# Properties predicted by machine learning for materials that may not exist (not calculations)

ML-r2SCAN meta-GGA run on Cu2FeF8 [No. 97] finished: maximum longitudinal piezoelectric coefficient d33* = 0.6 pC/N
ML-r2SCAN meta-GGA run on AgBO2 (silver metaborate) [No. 4] finished: maximum longitudinal piezoelectric coefficient d33* = 5.0 pC/N
ML-r2SCAN meta-GGA run on CsRb6Zn2BO9F20 [P1] finished: maximum longitudinal piezoelectric coefficient d33* = 9.8 pC/N
ML-r²SCAN+U run on NiSrTeO6 [No. 149] finished: maximum longitudinal piezoelectric coefficient d33* = 3.3 pC/N
ML-r2SCAN meta-GGA run on FrGeON [No. 29] finished: maximum longitudinal piezoelectric coefficient d33* = 1.0 pC/N
ML-r2SCAN meta-GGA run on MgBaO2 [No. 152] finished: maximum longitudinal piezoelectric coefficient d33* = 8.9 pC/N
ML-r²SCAN+U and HSE06 run on MgMnAl2O6 [R3] finished: maximum longitudinal piezoelectric coefficient d33* = 1.5 pC/N
ML-r2SCAN meta-GGA run on CoH2F [No. 9] finished: maximum longitudinal piezoelectric coefficient d33* = 4.6 pC/N
ML-r2SCAN meta-GGA run on CdAg2GeS4 [No. 7] finished: maximum longitudinal piezoelectric coefficient d33* = 9.5 pC/N
ML-r2SCAN meta-GGA run on Sr-hardystonite (strontium zinc silicate) finished: maximum longitudinal piezoelectric coefficient d33* = 0.6 pC/N
ML-r2SCAN meta-GGA run on FrMnN3O6 [No. 146] finished: maximum longitudinal piezoelectric coefficient d33* = 2.9 pC/N
ML-r2SCAN meta-GGA run on Ga3Na4Si3O12Br sodalite finished: maximum longitudinal piezoelectric coefficient d33* = 4.1 pC/N